Task: estimate the ML-r²SCAN result for Ba₅La₂₄YCo₁₂Ag₂ (C2/m).
Answer: R(450 nm) 54.2 %

Q: What does ML-r²SCAN give for MgW₂C₃ (C2/m)?
A: The R(450 nm) is 40.4 %.

Q: What does ML-r²SCAN give for SInPd6 (P4/mmm)?
A: The R(450 nm) is 55.8 %.

Task: estimate the ML-r²SCAN result for Hf₇Bi₂ (P6̄2m).
Answer: R(450 nm) 50.5 %

Q: What does ML-r²SCAN give for Zr₆Al₂Au₃S (P3̄1m)?
A: The R(450 nm) is 48.1 %.

Q: What does ML-r²SCAN+rVV10 give for Nb₁₀TeSe₃ (P4mm)?
A: The R(450 nm) is 49.6 %.

Task: estimate the ML-r²SCAN result for MnPdPtCu (I4̄m2).
Answer: R(450 nm) 61.5 %

Task: estimate the ML-r²SCAN result for Ca₂Tc₃AuSi₄ (P4̄m2).
Answer: R(450 nm) 46.6 %

Task: estimate the ML-r²SCAN result for Y₂Co₂Si₃Ge₂As (C2/m).
Answer: R(450 nm) 48.4 %

Task: estimate the ML-r²SCAN result for Rh₃Al (I4/mmm).
Answer: R(450 nm) 66.6 %

Task: estimate the ML-r²SCAN result for MgZrAs2 (R-3m).
Answer: R(450 nm) 30.8 %

Q: What does ML-r²SCAN give for Mn₅Zn₄Cu (P4/mmm)?
A: The R(450 nm) is 44.5 %.

Q: What does ML-r²SCAN give for BaErPt₄Ga₂ (C2/m)?
A: The R(450 nm) is 46.9 %.

Task: estimate the ML-r²SCAN result for VIr4Ga3 (R3m).
Answer: R(450 nm) 52.7 %

Q: What does ML-r²SCAN give for CaPdGa2Si (Imm2)?
A: The R(450 nm) is 53.3 %.

Q: What does ML-r²SCAN give for La4Hf4ScCo9 (Pc)?
A: The R(450 nm) is 54.1 %.